Machine-learning estimates, not calculations

diamond cubic Si, In occupying one Si site next to the Mo-on-Si substitution by surrogate HSE06 => binding energy (positive if they attract) (Fermi level at the conduction band's bottom) 0.59 eV
α-Al2O3, 1NN complex of C at a site normally held by O with the Br-on-O substitution by estimated HSE06 => equilibrium binding energy at mid-gap 1.07 eV
GeO2 (P42/mnm), +6 state of interstitial Te, rutile by ML-r2SCAN => activation energy for migration 2.5 eV
zinc-blende CdTe, complex of Mn at an interstitial site and the Cu interstitial at nearest-neighbour separation by estimated HSE06 => binding energy (positive if they attract) (Cu_i(+1) + Mn_i(+1) → Cu_i–Mn_i(+2)) -0.07 eV
HfZrO4 (Pc), 1NN complex of the W-on-Hf substitution with one Zn atom in place of a host Hf atom, an ordered alloy by estimated HSE06 => energy lowering upon pairing, W_Hf(+2) + Zn_Hf(+2) → W_Hf–Zn_Hf(+4) -0.07 eV
α-quartz SiO2, O monovacancy adjacent to the Nb-on-Si substitution by ML-estimated HSE06 (remark: shallow levels aren't counted) => +3/+1 charge-state transition energy above the VBM 1.67 eV
diamond-cubic Ge (Fd-3m), Ni substituting for Ge as a nearest neighbour of the F-on-Ge substitution by estimated HSE06 => energy gain upon F_Ge(+1) + Ni_Ge(-2) → F_Ge–Ni_Ge(-1) 1.7 eV
SiC, vacancy-mediated S_Si (V_Si partner), q = 0, 4H by ML-estimated r2SCAN => kinetic barrier to long-range diffusion 5.2 eV